Crystal & Functional & Remark & min(W$_{sep}$, 2γ_metal) [J m-2] \\
\hline
AgMg(110)–YTaO$_{4}$(010) (M′-fergusonite type) interface & ML-r2SCAN+rVV10 & this method failed a lab check & 0.71 \\
Ir(001)–Mo$_{2}$B(101) (CuAl2 type) interface & ML-r2SCAN+rVV10 & this method failed a lab check & 5.8 \\
W(110)–LiF(001) (rock salt type) interface & ML-r2SCAN+rVV10 & this method failed a lab check & 0.418 \\
K(110)–Bi$_{2}$O$_{3}$(−101) (bismite type) interface & ML-r2SCAN+rVV10 & this method failed a lab check & 0.239 \\
RuAl(110)–NiSi$_{2}$(110) (fluorite type) interface & ML-r2SCAN+rVV10 & this method failed a lab check & 3.76 \\
Ce(001)–B-terminated ZrB$_{2}$(0001) (aluminium diboride type) interface & ML-r2SCAN+rVV10 & this method failed a lab check & 2.98 \\
Pd(001)–TaSi$_{2}$(11−21) (C40 type) interface & ML-r2SCAN+rVV10 & this method failed a lab check & 4.28 \\
TiN(001)–YVO$_{4}$(100) (zircon type) interface & ML-r2SCAN+rVV10 & this method failed a lab check & 0.99 \\
AgMg(110)–ThO$_{2}$(111) (fluorite type) interface & ML-r2SCAN+rVV10 & this method failed a lab check & 0.84 \\
Ag(001)–V$_{2}$C(111) (ζ-Fe2N type) interface & ML-r2SCAN+rVV10 & this method failed a lab check & 2.39 \\
Al(001)–LaScO$_{3}$(010) (orthorhombic perovskite type) interface & ML-r2SCAN+rVV10 & this method failed a lab check & 1.48 \\
TiAl(101)–NaTaO$_{3}$(010) (orthorhombic perovskite type) interface & ML-r2SCAN+rVV10 & this method failed a lab check & 0.93 \\
Ni(001)–AlN(11−20) (wurtzite type) interface & ML-r2SCAN+rVV10 & this method failed a lab check & 2.56 \\
Au(001)–MgF$_{2}$(101) (rutile type) interface & ML-r2SCAN+rVV10 & this method failed a lab check & 0.437 \\
Os(0001) on GaN(11−20) (wurtzite structure) & ML-r2SCAN+rVV10 & this method failed a lab check & 2.37 \\
Re(0001)–Sn-terminated CaSnO$_{3}$(010) (orthorhombic perovskite type) interface & ML-r2SCAN+rVV10 & this method failed a lab check & 2.50 \\
Rh(111) on Ta-ended TaN(10−12) (tungsten carbide structure) & ML-r2SCAN+rVV10 & this method failed a lab check & 5.2 \\
Os(0001) on Ca-ended CaZrO3(010) (orthorhombic perovskite structure) & ML-r2SCAN+rVV10 & this method failed a lab check & 1.23 \\
Ta(110)–Ti$_{5}$Si$_{3}$(10−10) (Mn5Si3 type) interface & ML-r2SCAN+rVV10 & this method failed a lab check & 4.67 \\
K(110)–ScN(001) (rock salt type) interface & ML-r2SCAN+rVV10 & this method failed a lab check & 0.252 \\
CuZn(110)–Nb-terminated NbB$_{2}$(0001) (aluminium diboride type) interface & ML-r2SCAN+rVV10 & this method failed a lab check & 3.18 \\
Fe(110)–LiF(001) (rock salt type) interface & ML-r2SCAN+rVV10 & this method failed a lab check & 0.417 \\
Ir(001)–TaB(111) (CrB type) interface & ML-r2SCAN+rVV10 & this method failed a lab check & 5.7 \\
CuZn(110)–LaB$_{6}$(111) (calcium hexaboride type) interface & ML-r2SCAN+rVV10 & this method failed a lab check & 1.63 \\
Ga(010) on Ta-ended Ta2N(10−11) (ε-Fe2N structure) & ML-r2SCAN+rVV10 & this method failed a lab check & 2.60 \\
Cr(110)–BaO-terminated BaTiO$_{3}$(001) (cubic perovskite type) interface & ML-r2SCAN+rVV10 & this method failed a lab check & 0.85 \\
Nb(110) on In2O3(0001) (corundum structure) & ML-r2SCAN+rVV10 & this method failed a lab check & 2.50 \\
Ru(0001)–Ga$_{2}$O$_{3}$(010) (β-gallia structure) interface & ML-r2SCAN+rVV10 & this method failed a lab check & 2.43 \\
La(001)–C-terminated Ti$_{3}$AlC(001) (antiperovskite type) interface & ML-r2SCAN+rVV10 & this method failed a lab check & 1.67 \\
NiAl(110) on Sr-ended SrHfO3(101) (orthorhombic perovskite structure) & ML-r2SCAN+rVV10 & this method failed a lab check & 1.24 \\
Au(111) on SrMoO4(112) (scheelite structure) & ML-r2SCAN+rVV10 & this method failed a lab check & 0.53 \\
Pt(111) on C(001) (diamond structure) & ML-r2SCAN+rVV10 & this method failed a lab check & 3.87 \\